Estimated by a model fitted to DFT

film of Fm-3m TbTe (100) on Pm-3m Sr3BiN (110)
functional: surrogate r2SCAN+rVV10
remark: this method failed a lab check: work of separation
work of separation W_sep: 0.57 J m-2

I-42m Ag2ZnSnS4(110) on R-3m CuCrO2(1-102)
functional: surrogate r2SCAN+rVV10
work of separation W_sep: 0.87 J m-2

film of I4/mcm W5Si3 (110) on P6_3/mmc Tm (10-11)
functional: surrogate r2SCAN+rVV10
work of separation W_sep: 3.63 J m-2

P63/mmc V2AlC(0001) on I-4 Ni3P(110)
functional: surrogate r2SCAN+rVV10
work of separation W_sep: 4.4 J m-2

film of I4/mmm In (101) on Cmcm Zr3AlN (010)
functional: surrogate r2SCAN+rVV10
work of separation W_sep: 3.07 J m-2

CuAu(101) on Mo2B(101) (CuAl2 structure)
functional: surrogate r2SCAN+rVV10
remark: this method has passed no lab check, and failed one on pairs that react
work of separation W_sep: 3.41 J m-2

film of I4/mmm NbGa3 (001) on Cmcm HfSi2 (010)
functional: surrogate r2SCAN+rVV10
work of separation W_sep: 4.22 J m-2

film of Pbca HfO2 (001) on I-42d CuBS2 (101)
functional: surrogate r2SCAN+rVV10
work of separation W_sep: 1.32 J m-2

film of P6/mmm NbB2 (10-11) on P6_3/mmc Co (10-11)
functional: surrogate r2SCAN+rVV10
work of separation W_sep: 3.88 J m-2

film of P6/mmm BaAg5 (10-10) on R-3m CuRhO2 (01-12)
functional: surrogate r2SCAN+rVV10
remark: this method failed a lab check: work of separation
work of separation W_sep: 2.07 J m-2

film of Pnma LaYO3 (100) on Pm-3m ScF3 (100)
functional: surrogate r2SCAN+rVV10
work of separation W_sep: 1.64 J m-2

film of F-43m InP (110) on Fm-3m Rb2O (111)
functional: surrogate r2SCAN+rVV10
work of separation W_sep: 0.34 J m-2

Pm-3m PrMg(110) on Pnma SrGd2O4(001)
functional: surrogate r2SCAN+rVV10
remark: this method failed a lab check: work of separation
work of separation W_sep: 1.48 J m-2

film of Pm-3m MgAu (111) on R32 Ni3S2 (21-31)
functional: surrogate r2SCAN+rVV10
work of separation W_sep: 1.43 J m-2

P-421m BaSe3(100) on R-3m RbSmSe2(0001)
functional: surrogate r2SCAN+rVV10
work of separation W_sep: 0.51 J m-2

film of Fd-3m ScNi2 (111) on Fm-3m SrF2 (111)
functional: surrogate r2SCAN+rVV10
remark: this method failed a lab check: work of separation
work of separation W_sep: 0.78 J m-2

film of R32 Ni3Se2 (11-20) on P-4m2 InGaP2 (001) [zincblende (100)]
functional: surrogate r2SCAN+rVV10
remark: this method failed a lab check: work of separation
work of separation W_sep: 2.36 J m-2

film of Fm-3m CoSi2 (110) on Fm-3m Li3Sb (110)
functional: surrogate r2SCAN+rVV10
remark: this method failed a lab check: work of separation
work of separation W_sep: 1.56 J m-2

film of P6_3/mmc Ru (10-11) on I4/mcm Mo5Si3 (101)
functional: surrogate r2SCAN+rVV10
work of separation W_sep: 5.27 J m-2

Pbam Ca2SnO4(010) on R-3m Al4C3(0001)
functional: surrogate r2SCAN+rVV10
work of separation W_sep: 1.99 J m-2

film of Fd-3m Bi2Ir2O7 (110) on R-3m PtCoO2 (0001)
functional: surrogate r2SCAN+rVV10
work of separation W_sep: 3.9 J m-2

film of Pm-3m YPd3 (111) on P-6m2 TaN (10-10)
functional: surrogate r2SCAN+rVV10
work of separation W_sep: 2.17 J m-2

film of Pm-3m Cu3Au (111) on Cmc2_1 Ge2ON2 (010)
functional: surrogate r2SCAN+rVV10
remark: this method failed a lab check: work of separation
work of separation W_sep: 1.71 J m-2

film of P4/mbm Nb3Si2 (100) on P2_1/c ZrO2 (11-1)
functional: surrogate r2SCAN+rVV10
remark: this method failed a lab check: work of separation
work of separation W_sep: 2.07 J m-2